Estimated by a model fitted to DFT

When F on O's site next to interstitial Cr in theta-Al2O3 in C2/m is calculated with ML-estimated HSE06 (remark: shallow levels aren't counted), the ε(+1/0) − Ev is 5.48 eV. We ran ML-predicted HSE06 on a nearest-neighbor In_Zr–N_O pair in monoclinic zirconium(IV) oxide (remark: shallow levels aren't counted) and found that its ε(+2/+1) − Ev is 1.82 eV. We ran estimated HSE06 on Be on Si's site next to O on N's site in β-Si3N4 in P63/m (remark: shallow levels aren't counted) and found that its ε(0/-1) − Ev is 0.53 eV. When Cl replacing O complexed with the vanadium interstitial in tetragonal rutile tin(IV) oxide is calculated with ML-estimated HSE06 (remark: shallow levels aren't counted), the ε(+3/+2) − Ev is 1.97 eV. When a nearest-neighbor Li_Ga–V_Ga pair in wurtzite gallium mononitride is calculated with ML-predicted HSE06 (remark: shallow levels aren't counted), the ε(0/-1) − Ev is 1.27 eV. We ran surrogate HSE06 on a nearest-neighbor Ca_Hf–Fe_Hf pair in baddeleyite-type hafnium(IV) oxide (remark: shallow levels aren't counted) and found that its ε(+1/0) − Ev is 0.54 eV. When a nearest-neighbor Ag_Hf–Si_Hf pair in HfSiO₄ (hafnium(IV) silicate) in I4₁/amd is calculated with ML-predicted HSE06 (remark: shallow levels aren't counted), the ε(-1/-2) − Ev is 1.82 eV. We ran ML-predicted HSE06 on Na replacing Ca complexed with the vanadium interstitial in CaF₂ (calcium difluoride) in Fm3̄m (remark: shallow levels aren't counted) and found that its ε(+1/0) − Ev is 5.94 eV.